Br3Ga2P (I-42d)
functional: ML-r2SCAN
effective hole mass: 1.53 m_0

C7H4N2O2(011) surface (P212121)
functional: ML-r2SCAN
ionization potential: 6.04 eV

HfYLaON glass (27.4 at.% Hf, 6 at.% Y, 4.1 at.% La, 47.5 at.% O and 15 at.% N)
functional: ML-r²SCAN+rVV10
remark: a learned potential made the glass
E: 135 GPa

MgSi3(10-10) surface (P63/mmc)
functional: ML-RPBE
DFT-RPBE OOH adsorption energy: 2.61 eV

Sc4In2CN (P-3m1), (0001) surface
functional: ML-BEEF-vdW, on RPBE's structures
BEEF-vdW hydrogen adsorption energy E_ads: -1.29 eV

Ge1−xSnx (x = 0.0625)–InxGa1−xP (x = 0.625) heterointerface on Si0.4375Ge0.5625(001)
functional: ML-HSE06 + SOC
remark: this method failed a lab check
valence-band edge of Ge0.9375Sn0.0625 above that of In0.625Ga0.375P: 1.08 eV

B16BrH14NS4 (P21)
functional: ML-r²SCAN+rVV10
effective hole mass: 9.6 m_0

ordered Ba0.75Ca0.25CeP2(10-14) surface (R-3m), from the bulk band edges
functional: ML-HSE06
ionization potential: 4.26 eV